LiMnV(PO₄)₂F₂ in P2₁/c, monoclinic by ML-r2SCAN+U (remark: without LO-TO splitting) => highest phonon wavenumber at q = 0 (without LO–TO splitting) 1169 cm⁻¹
LaNb₂O₆Cl in P2₁/c, monoclinic by ML-r²SCAN => CBM effective mass 1.80 m₀